Estimated by a model fitted to DFT

- Be(0001)/ZrO2-terminated cubic perovskite-structured BaZrO3(001) interface: estimated r2SCAN+rVV10 (remark: this method failed a lab check: a work of adhesion's change between two substrates) work of separation 0.9 J/m²
- P-3m1 Nd2O2Se(0001) on R-3m CuInO2(01-12): estimated r2SCAN+rVV10 work of separation 1.2 J/m²
- Sr3BiN(110) covered by Rb2S3(010): estimated r2SCAN+rVV10 work of separation 1.1 J/m²
- TeO3(01-12) covered by TiSi2(010) (Cmcm): estimated r2SCAN+rVV10 (remark: this method failed a lab check: work of separation) work of separation 6.5 J/m²
- I-42d CuBS2(110) on Fm-3m YN(100): estimated r2SCAN+rVV10 work of separation 0.7 J/m²
- Y(0001) on MoO2(−101) (tugarinovite structure): estimated r2SCAN+rVV10 (remark: this method has passed no lab check, and failed one on pairs that react) work of separation 3.7 J/m²
- IrGe(001) covered by V3B4(001): estimated r2SCAN+rVV10 work of separation 4.3 J/m²
- Ir(111) on NiGe(011) (MnP structure): estimated r2SCAN+rVV10 (remark: this method has passed no lab check, and failed one on pairs that react) work of separation 3.1 J/m²
- NdCd(111) covered by PtGe2(110): estimated r2SCAN+rVV10 work of separation 2.6 J/m²
- cubic GeTe(110) covered by CuAlS2(110): estimated r2SCAN+rVV10 work of separation 0.4 J/m²
- TiSe(10-10) covered by Ni3B(001): estimated r2SCAN+rVV10 work of separation 2.7 J/m²
- bcc W(111) covered by ZrB12(111): estimated r2SCAN+rVV10 work of separation 5.6 J/m²
- ZrC(100) covered by Co2FeAl(110): estimated r2SCAN+rVV10 work of separation 2.6 J/m²
- P42/nmc Nb4O5(100) on P42/mnm Bi2MgO6(100): estimated r2SCAN+rVV10 (remark: this method failed a lab check: work of separation) work of separation 5.4 J/m²
- Bi2O2Te(112) covered by Ti2AlC(0001): estimated r2SCAN+rVV10 (remark: this method failed a lab check: work of separation) work of separation 4.4 J/m²
- Pm-3m HoTl(110) on P-31c Ti3O(10-10): estimated r2SCAN+rVV10 work of separation 2.7 J/m²
- PtSn(10-10) covered by V3B2(201): estimated r2SCAN+rVV10 work of separation 2.9 J/m²
- cubic CdS(110) covered by Mo3B2(201): estimated r2SCAN+rVV10 (remark: this method failed a lab check: work of separation) work of separation 1.7 J/m²
- ThO2(110) covered by ScPd3(110): estimated r2SCAN+rVV10 (remark: this method failed a lab check: work of separation) work of separation 2.1 J/m²
- Cmcm Sr3Sn2O7(100) on I-4 ZnAl2Se4(100): estimated r2SCAN+rVV10 work of separation 0.3 J/m²
- P4/mmm MnAl(001) on Cmc21 Y3GaO6(110): estimated r2SCAN+rVV10 (remark: this method failed a lab check: work of separation) work of separation 1.3 J/m²
- ZrW2(111) covered by LaNi2(111): estimated r2SCAN+rVV10 work of separation 4.2 J/m²
- BaAl2Te4(100) covered by BaZnO2(10-10): estimated r2SCAN+rVV10 work of separation 0.7 J/m²
- NiSi2(110) covered by Ti(0001): estimated r2SCAN+rVV10 work of separation 4.1 J/m²
- I4/m Ti4O5(100) on Fm-3m Au(111): estimated r2SCAN+rVV10 work of separation 2.4 J/m²
- MgAg(100) covered by In(101): estimated r2SCAN+rVV10 work of separation 1.5 J/m²
- RuSi(110) covered by Co2AlSi2(11-20): estimated r2SCAN+rVV10 (remark: this method failed a lab check: work of separation) work of separation 4 J/m²
- KAs(001) covered by ThSe(100): estimated r2SCAN+rVV10 (remark: this method failed a lab check: work of separation) work of separation 0.3 J/m²
- Pm-3m ScPd3(100) on Fddd TiSi2(111): estimated r2SCAN+rVV10 work of separation 3.5 J/m²
- CrGeTe3(0001) covered by MgMoN2(10-10): estimated r2SCAN+rVV10 work of separation 0.9 J/m²
- TaNi2(001) covered by CoSn(0001): estimated r2SCAN+rVV10 work of separation 4.1 J/m²
- Ba4Sb2O(001) covered by TbHg(100): estimated r2SCAN+rVV10 (remark: this method failed a lab check: work of separation) work of separation 1.2 J/m²